Crystal  Symmetry  Functional  N(E_F) [per eV per atom]
GaPt₃Y₄  Pmm2, #25  ML-r2SCAN  0.626
In3N  Pmm2  ML-r2SCAN  0.282
Zn₆Sc₁₀Ca₅Te₃  Pm3̄m, #221  ML-r2SCAN  0.561
PuCuPS  R3̄m, #166  ML-r2SCAN  0.626
Sr3CeRu2O9  P-3m1  ML-r2SCAN  0.171
GaZn₂Ir₄Hf  P4/mmm, #123  ML-r2SCAN  0.172
AuMoGa3  P21/m  ML-r2SCAN  0.272
AgNi₃  Pnma, #62  ML-r2SCAN  0.90
Sr₅Ge₃Br  I4/mcm, #140  ML-r2SCAN  0.409
Au₄In₆Mg₅Ba₆  Immm, #71  ML-r2SCAN  0.559
Sn₄Ir₂La₃  C2/m, #12  ML-r2SCAN  0.550
SnCo₂Cr  Fm3̄m, #225  ML-r2SCAN  0.603
Pt₄NiAl₂Ta₂Sc  P4̄m2, #115  ML-r2SCAN  0.481
CuPtAuTi  I4̄m2, #119  ML-r2SCAN  0.363
NiPtCuAl  Pmmm  ML-r2SCAN  0.217
Ta₂GaBa₂  P4/mbm, #127  ML-r²SCAN+rVV10  0.72
Au₅CuLa₈  I4̄, #82  ML-r2SCAN  1.13
CrMn₃SmLa₃B₁₆  Pbam, #55  ML-r2SCAN  0.198
Rh₂Ru₂NbMn₂Ta  Cmcm, #63  ML-r2SCAN  0.351
ZnRhNiNb  I4̄m2, #119  ML-r2SCAN  0.278
Pb₄Sr₃Ba₃O₆  R3̄m, #166  ML-r²SCAN+rVV10  0.123
ZrSmPSe  R3m, #160  ML-r2SCAN  0.300
SmEr₄Cu₂Si₈Os₇  Im3̄m, #229  ML-r2SCAN  0.419
Mn₃Ru₁₃  Amm2, #38  ML-r2SCAN  0.85